Estimated by a model fitted to DFT

| formula | space group | case | functional | binding energy (positive if they attract) (between neutral defects) [eV] |
|---|---|---|---|---|
| β-Si3N4 | P63/m | nearest-neighbor Sn_Si–Ge_Si pair | surrogate HSE06 hybrid DFT | -0.09 |
| bixbyite In2O3 | Ia-3 | Y on In's site next to interstitial H | ML-HSE06 hybrid DFT | 0.1 |